The numbers that follow are not calculations or measurements: all are machine-learned estimates of what the specified method would give. Some random noise has been added.

Estimated segregation energy for one Ta atom in an interstitial position placed at the HfMo2-on-SiGe(001) interface (remark: an idealized interface) (surrogate r2SCAN): -3.3 eV.
The surrogate HSE06 prediction for the pair binding energy (neutral charge states, negative if unbound) of Sn at a site normally held by Ge in the first coordination shell of an interstitial Li atom in SiGe is -0.2 eV.
What does surrogate HSE06 give for the neutral-pair binding energy (positive when the pair is more stable than its separate neutral parts) of one C atom in place of a host Sc atom paired with a vacancy on the Sc sublattice at nearest-neighbour distance in bixbyite Sc2O3? 4.3 eV.
This section concerns Se occupying one Si site at the ScSb/Si(001) interface (remark: an idealized interface), whose bulk-to-interface transfer energy (dopant energy at the best interface site minus that in the semiconductor) in surrogate r2SCAN is -2.63 eV.
Method: surrogate HSE06; property: defect binding energy (pair and separate parts all uncharged, positive means bound); structure: the nearest-neighbour pair of the Cl-on-O substitution and one Al atom in an interstitial position in SnO2 (P42/mnm); value: -0.7 eV.
Within surrogate r2SCAN, the segregation energy (energy change on moving the dopant from inside the semiconductor to its most stable interface site) for the amorphous ScTaO4/SiGe(001) heterointerface hosting a substitutional P atom (remark: an idealized interface; a learned potential made the glass) comes to about -0.9 eV.
[surrogate HSE06] The binding energy (separated minus paired, all defects neutral) for the nearest-neighbour configuration of one Br atom in place of a host O atom and B at a site normally held by Ti in rutile TiO2 is 3.99 eV.
Within the surrogate r2SCAN+rVV10 approximation, the relaxed work of adhesion for a layer of Cr(110) on a substrate of Y2O3(110) (bixbyite structure) with Al at a coverage of 0.92 ML sandwiched between them (remark: this method failed a lab check: a work of adhesion's change between two substrates) takes the value about 1.2 J/m².
Modelling a pair of adjacent defects in germanium comprising substitutional La and a single H interstitial with surrogate HSE06, one finds that the defect-pair binding energy (all species neutral, positive for attraction) is about 2.5 eV.
Surrogate HSE06 predicts the binding energy (energy released when two neutral defects form a neutral pair) for Fe substituting for Si and a single Au interstitial side by side in SiGe, ordered as zinc blende (the real alloy is random) to be 2.7 eV.
When the Hf_Ga substitutional defect as a nearest neighbour of Ge occupying one Ga site in β-Ga2O3 is treated with surrogate HSE06, the defect-pair binding energy (all species neutral, positive for attraction) is 0.0 eV.
Q: What is the surrogate HSE06 total complex binding energy (summed formation energies of the neutral constituents minus that of the neutral cluster) for a vacant site bordered by two N and one Al in substitutional positions in germanium? A: 3.9 eV.
When RuAl(110) in contact with ZrO2(111) (baddeleyite structure) across an interface containing a sheet density of 1.0e15 O atoms per cm² (remark: not checked against measurements) is treated with surrogate r2SCAN, the relaxed separation work is about 1.09 J/m².
